Estimated by a model fitted to DFT

formula	space group	case	method	remark	result
beta-Si3N4	P63/m	Si_N substitutional defect immediately neighbouring Ca on the Si sublattice	surrogate HSE06	shallow levels aren't counted	transition level below conduction band (0/-1) 2.81 eV
HfZrO4	Pc	nearest-neighbour configuration of an interstitial Be atom and a single Zr vacancy, an ordered alloy	surrogate HSE06	shallow levels aren't counted	depth of the +2/+1 level below the CBM 4.49 eV
zircon-type HfSiO4	-	Be on Hf's site next to N on O's site	surrogate HSE06	shallow levels aren't counted	transition level below conduction band (+1/0) 4.96 eV
3C-GaP	-	Ag on the Ga site paired with N replacing a P atom	estimated HSE06	shallow levels aren't counted	transition level below conduction band (-1/-2) 1.41 eV
monoclinic HfO2	-	As_Hf-Ti_Hf complex	estimated HSE06	shallow levels aren't counted	energy of the +1/-1 transition below the conduction band bottom 2.4 eV
hexagonal La2O3	P-3m1	first-neighbour pair formed by C occupying one La site and C substituting for La	surrogate HSE06	shallow levels aren't counted	energy of the +4/+3 transition below the conduction band bottom 4.7 eV
anatase TiO2	-	F on O's site next to P on Ti's site	surrogate HSE06	shallow levels aren't counted	+2/0 thermodynamic level below the CBM 0.14 eV
3C-SiC	F-43m	Bi on Si's site next to P on Si's site	ML-estimated HSE06	shallow levels aren't counted	CBM-referenced depth of ε(+2/0) 0.11 eV
rock-salt MgO	-	C on O's site next to interstitial F	surrogate HSE06	shallow levels aren't counted	CBM-referenced depth of ε(+1/0) 3.57 eV
rutile SnO2	-	Mo on Sn's site next to Sb on Sn's site	surrogate HSE06	shallow levels aren't counted	transition level below conduction band (+3/+2) 1.17 eV
2H-WS2	P63/mmc	one C atom in place of a host S atom directly beside Ga occupying one W site	ML-HSE06	shallow levels aren't counted	-2/-3 level below the conduction band minimum 0.4 eV
wurtzite ZnO	-	first-neighbour pair formed by an interstitial Mn atom and one Mg atom in place of a host Zn atom	estimated HSE06	shallow levels aren't counted	depth of the +3/+2 level below the CBM 1.96 eV